Estimated by a model fitted to DFT

tetragonal SrTiO3, V_O vacancy beside calcium substituting for strontium
functional: ML-estimated HSE06
binding energy (positive if they attract) (Ca_Sr(0) + v_O(+2) → Ca_Sr–v_O(+2)): -0.16 eV

zircon-type HfSiO4, one Al atom in place of a host Hf atom paired with C occupying one O site at nearest-neighbour distance
functional: ML-predicted HSE06
binding energy for E_F pinned at the valence band's top: 2.57 eV

rhombohedral LaAlO3, Si in place of one La atom beside S at an O site
functional: ML-HSE06
binding energy associated with S_O(+6) + Si_La(+1) → S_O–Si_La(+7): 1.37 eV

bixbyite Y2O3, nearest-neighbour pair of the Ag-on-Y substitution and the O_i defect
functional: ML-HSE06
charge-neutral pair binding energy: 1.02 eV

wurtzite AlN, nearest-neighbor pair of I on the N site and a Hf_Al substitution
functional: surrogate HSE06
binding energy of the complex formed via Hf_Al(+1) + I_N(+1) → Hf_Al–I_N(+2): 0.13 eV

B1 MgO, complex of P replacing a Mg atom and a Sn atom occupying a Mg site
functional: ML-predicted HSE06
binding energy (positive if they attract) (between neutral defects): 1.47 eV

HfZrO4 [Pc], Ba on Zr's site next to W on Hf's site, an ordered alloy
functional: estimated HSE06
binding energy associated with Ba_Zr(-2) + W_Hf(-4) → Ba_Zr–W_Hf(-6): -0.61 eV

α-Al2O3, Ta on Al's site next to interstitial Cl
functional: surrogate HSE06
energy lowering upon pairing, Ta_Al(0) + Cl_i(-1) → Ta_Al–Cl_i(-1): 1.24 eV

bulk 2H-WS2, Mg_W-Cu_i pair
functional: ML-HSE06
neutral complex dissociation energy: 2.07 eV

zinc-blende SiGe [F-43m], substitutional O on the Ge site in the first coordination shell of the Li interstitial, an ordered alloy
functional: surrogate HSE06
binding energy for O_Ge(0) + Li_i(+1) → O_Ge–Li_i(+1): 0.84 eV

4H-silicon carbide, complex of a F dopant on a Si site and a vanadium dopant on a C site
functional: estimated HSE06
Eb for F_Si^+1 + vanadium_C^0 ⇌ (F_Si–vanadium_C)^+1 (> 0 is attractive): 2.82 eV

Si-I, Li substituting for Si next to Te on the Si site
functional: surrogate HSE06
binding energy of the -1 complex: 1.86 eV